Within ML-HSE06 + SOC, a ZnS1−xTex (x = 0.5625)/In0.8125Ga0.1875As0.625P0.375 heterostructure on a (001) GaAs substrate (remark: this method failed a lab check) is found to have a conduction-band offset (In0.8125Ga0.1875As0.625P0.375 minus ZnS0.4375Te0.5625) of -0.88 eV.
Within ML-r²SCAN+U, As2Cr2H2O10Pb [P-1, triclinic] (remark: without LO-TO splitting) is found to have a highest optical phonon frequency at Γ of 3421 cm⁻¹.
Within ML-DFT-r2SCAN, Cu2Mn10Y [Fmmm, orthorhombic] is found to have an electron-phonon resistivity at 300 K of 91 μΩ cm.
Within ML-DFT-r2SCAN, Co9Ir3Nb2RuSi2 [P1, triclinic] is found to have a formation energy of -0.23 eV/atom.
In on Cd's site in Cu2CdSiTe2Se2 [Fmm2] was studied in ML-DD-RSH-CAM (remark: further charges may be stable), where its trap level Et − Ev (+1/0) equals 1.19 eV.
Within ML-r²SCAN+rVV10, CaSb2O6(10-12) with a V6C5(0001) overlayer, lattice match 2 (remark: this method failed a lab check) is found to have an ideal work of separation of 3.20 J/m2.
Within ML-r²SCAN+rVV10, SiC(110) [F-43m] with a TaO2(101) overlayer, lattice match 2 (remark: this method failed a lab check) is found to have an ideal work of separation of 2.88 J/m2.
Within ML-DFT-HSE06, CTaTi [P21/m, monoclinic] is found to have an estimated E_gap of 0.00 eV.
The (10-11) surface of CoMnIn2O6 [R3] was studied in ML-r²SCAN+rVV10, where its surface energy per unit area equals 1.63 J/m2.
Ni4Ta3W2 [I4/mmm, tetragonal] was studied in ML-DFT-r2SCAN, where its bulk modulus equals 249 GPa.
The Ag_Cd + Cd_Ag antisite pair in wurtz-stannite Ag2CdS4Si (charge: 0) was studied in ML-DFT-r2SCAN, where its energy cost of swapping two nearby atoms equals 0.23 eV.
Within ML-DFT-r2SCAN, the Ga5La2Zn3 (001) surface [P-4m2, tetragonal] is found to have a surface energy per unit area of 1.15 J/m2.